Surrogate-model predictions

## diamond-cubic Ge in Fd-3m, one Li atom in an interstitial position and Mg on the Ge sublattice side by side
ML-HSE06 results
binding energy in the neutral charge state: 1.46 eV

## β-Ga2O3, nearest-neighbour configuration of the Cr interstitial and the C-on-Ga substitution
ML-predicted HSE06 results
complex binding energy for total charge +3: 0.57 eV